Compound; Symmetry; Case; Theory; Remark; Result
Ca4Sb2O9; P21/c; -; ML-DFT-r2SCAN; -; distance to the next valence band 0.001 eV
Na2BH4Cl; P4/nbm; -; ML-r2SCAN+rVV10 shifted to the HSE06 gap; -; efficiency of an ideal solar cell 0.5 μm thick by direct absorption 0.0 %
Sn3Na4SbN3; P1; temperature: 300 K; ML-r2SCAN+rVV10; -; median free path (heat carriers) 23.0 nm
Mn2Nd26CaBa2O42; Amm2; -; ML-DFT-r2SCAN; 4f moments left out; Curie Weiss temperature -28 K
Al2GaAu7; P1; -; ML-DFT-r2SCAN; -; lowest plasma frequency 4.92 eV
LaPd; Cmcm; -; ML-DFT-r2SCAN; -; interband ε2 (0.75 eV) 18.6
La2PdGa3; Pn-3m; -; ML-DFT-r2SCAN; -; interband ε2 (2 eV) 20.5
Ba4As2Te; I41/amd; -; ML-r2SCAN+rVV10 shifted to the HSE06 gap; -; efficiency of an ideal solar cell 0.5 μm thick by direct absorption 23.7 %
Rb2Y2PaS6; C2/m; -; ML-r2SCAN+rVV10 shifted to the HSE06 gap; -; birefringence at long wavelengths 0.162
TiZr7O16; P1; -; ML-DFT-r2SCAN; -; birefringence 0.080
La2NiSe4; Pnma; -; ML-r2SCAN+rVV10; -; predicted least direct gap 0.74 eV
Ni2MnO4; P21/m; -; ML-r2SCAN+U shifted to the HSE06 gap; -; predicted onset above band gap 0.167 eV